(P,B)Ox-inserted amorphous SiO2/HfO2 (inserted cations: 75% P, 25% B)
functional: ML-r2SCAN
remark: a learned potential made the glass; this method failed a lab check; the HfO2 is largely crystalline
ΔVth: -0.428 V

BaMg2(CO3)2F2 (Cmcm, #63)
functional: ML-r2SCAN
low-frequency dielectric constant: 7.6

film of AlN (11-20) on CaMgC2O6 (10-14)
functional: ML-r2SCAN+rVV10 with HSE06 band edges
valence band offset ΔEv (positive if lower in CaMgC2O6): 1.78 eV

CoCrO3 (R3c, #161)
functional: ML-r2SCAN
low-frequency dielectric constant: 12.9

Pnma MoO3(100) on Fm-3m Ni2Sn(110)
functional: ML-r2SCAN+rVV10
remark: this method failed a lab check
separation work: 0.99 J m⁻²

UNiZn (P-62m)
functional: ML-r2SCAN
ħω_p: 1.91 eV

RuGa2 (001) covered by Zn (0001)
functional: ML-r2SCAN+rVV10
remark: this method failed a lab check
separation work: 2.11 J m⁻²

V (110)/Si-terminated CoSi (111)
functional: ML-r2SCAN+rVV10
remark: this method failed a lab check
ideal work of separation (W_sep): 4.83 J m⁻²

ScTi2 (11-22) (P6/mmm, #191)
functional: ML-r2SCAN+rVV10
γ_surf: 1.91 J m⁻²

HfRh4Zn2Ge (P4/mmm, #123)
functional: ML-r2SCAN
ħω_p: 3.54 eV

BiAsO4 (012) (P2_1/m, #11), from the bulk band edges
functional: ML-HSE06
VBM depth below vacuum: 8.34 eV

CuInS2 (I-42d, #122), copper vacancy diffusion, ion charge: 1, path: the easiest
functional: ML-HSE06 on a learned potential's paths
activation energy for migration: 1.17 eV

YScSiNiRu2 (Imm2, #44)
functional: ML-r2SCAN
bulk modulus B: 156 GPa

Hf6CuSr (P-6m2, #187)
functional: ML-r2SCAN
estimated band gap Eg: 0.00 eV

Ge9Sb54S37 glass
functional: ML-r2SCAN with HSE06's shift
remark: a learned potential made the glass; this method failed a lab check
estimated optical gap E_opt from Tauc extrapolation: 0.52 eV

Ca2MgTiPt2 (C2/m, #12), pair of Mg_Ti and Ti_Mg antisite defects, charge: 0
functional: ML-r2SCAN
close anti-site pair energy: 0.38 eV